To the reader: each result here is what a machine-learned model estimates the named functional would give, not a calculation or measurement. Some random noise has been added.

For an interstitial S atom at the interface of Si(001) with an overlayer of PtSn2 (remark: an idealized interface), the best-site segregation energy (interface minus semiconductor interior) expected from surrogate r2SCAN is about -1.5 eV.
For the segregation energy (negative when the best interface site is more stable than a site inside the semiconductor) for the TiSi2 (C54)/Ge(110) interface with the Li_i defect (remark: an idealized interface), the surrogate r2SCAN value is -0.7 eV.
The table lists the surrogate r2SCAN segregation energy (best interface site versus semiconductor bulk, negative values favour pile-up) for Sb at a site normally held by Si at the junction of OsO2 and SiGe(001) (remark: an idealized interface) as about -0.9 eV.
Entry for the Ga_Si substitutional defect located at the Si(111)/Mg boundary (remark: an idealized interface): surrogate r2SCAN interfacial segregation energy (energy at the preferred interface site, taking the semiconductor interior as zero) = -0.9 eV.
With exchange and correlation described by surrogate r2SCAN, the best-site segregation energy for Co at an interstitial site at the ZrGe/Ge(111) interface (remark: an idealized interface) is about -1.28 eV.
Method: surrogate r2SCAN; property: segregation energy (best interface site versus semiconductor bulk, negative values favour pile-up); structure: N on the Si sublattice at the junction of Pb and Si(001) (remark: an idealized interface); value: -2.0 eV.
Applied to one vanadium atom in an interstitial position at an interface site in the RhTe2/Ge(110) stack (remark: an idealized interface), surrogate r2SCAN gives the energy of segregation (dopant at the optimal interface site minus dopant in the semiconductor) as -2.90 eV.
Next is one Se atom in place of a host Ge atom in the interfacial region of Ti/Ge(001) (remark: an idealized interface), where surrogate r2SCAN puts the segregation energy per atom (most stable interface position minus a position inside the semiconductor) at -3.3 eV.
System: Pt at an interstitial site at the interface of SiGe(001) with an overlayer of Au (remark: an idealized interface); functional: surrogate r2SCAN; dopant segregation energy (best interface site relative to the semiconductor interior, negative if the interface is preferred): -1.2 eV.
The value we adopt for the surrogate r2SCAN solute segregation energy (energy with the dopant at its preferred interface site less that with it in the semiconductor) of a single Se atom replacing Si placed at the amorphous B0.9Hf0.1O1.55-on-Si(001) interface (remark: an idealized interface; a learned potential made the glass) is about -0.5 eV.
At the surrogate r2SCAN level, the interface segregation energy for a single Zn interstitial at the interface of Si(110) with an overlayer of Ta (bcc) (remark: an idealized interface) is about -2.4 eV.
The surrogate r2SCAN functional places the segregation energy (minimum dopant energy over interface sites minus its energy within the semiconductor) for substitutional Ge at the NbCo2Ga/Si(001) interface (remark: an idealized interface) at -1.1 eV.
Here the energy of segregation (dopant at the optimal interface site minus dopant in the semiconductor) for Lu on Si(001) with one F atom in an interstitial position at the interface (remark: an idealized interface) is given by surrogate r2SCAN as -2.78 eV.
